Estimated by a model fitted to DFT

compound, method, remark, work of separation [J/m²]
P4/mmm CuAu(110) on P42/nmc Nb4O5(101), estimated r²SCAN+rVV10, -, 2.21
LuMg(111) (Pm-3m)/Li(110) (Im-3m) interface, estimated r²SCAN+rVV10, -, 1.44
AlSb(100) (F-43m)/SrTiN2(001) (P4/nmm) interface, estimated r²SCAN+rVV10, -, 0.71
Al(111) (Fm-3m)/Ni3B(010) (Pnma) interface, estimated r²SCAN+rVV10, -, 4.61
TlI(010) (Cmcm)/Sm2O2S(0001) (P-3m1) interface, estimated r²SCAN+rVV10, -, 0.37
Fm-3m Au(110) on R-3c Fe2O3(0001), estimated r²SCAN+rVV10, this method failed a lab check: work of separation, 1.26
ScTe(10-13) (P6_3/mmc)/Ac(111) (Fm-3m) interface, estimated r²SCAN+rVV10, -, 1.45
Fm-3m Xe(100) on P63mc AlN(10-10), estimated r²SCAN+rVV10, -, 0.23
Ag(001) bonded to calcite-type MgCO3(10−14), estimated r²SCAN+rVV10, this method failed a lab check: a work of adhesion's change between two substrates, 0.47
Li(100) (Im-3m)/SrZrN2(10-14) (R-3m) interface, estimated r²SCAN+rVV10, this method failed a lab check: work of separation, 1.21
Cu(111) bonded to C(110) (diamond type), estimated r²SCAN+rVV10, this method failed its lab check, 3.19
CoSi(110) (P2_13)/Ni3Si(110) (Pm-3m) interface, estimated r²SCAN+rVV10, -, 4.26
Ni3Se2(11-20) (R32)/Cu2HgSiTe4(110) (I-42m) interface, estimated r²SCAN+rVV10, this method failed a lab check: work of separation, 1.27
I41/a BaMoO4(001) on I-4 Cu2ZnSnSe4(100), estimated r²SCAN+rVV10, -, 0.29
ThGe(100) (Fm-3m)/CsPbBr3(110) (Pm-3m) interface, estimated r²SCAN+rVV10, this method failed a lab check: work of separation, 0.57
LiO(0001) (P6_3/mmc)/AgGaSe2(103) (I-42d) interface, estimated r²SCAN+rVV10, -, 0.58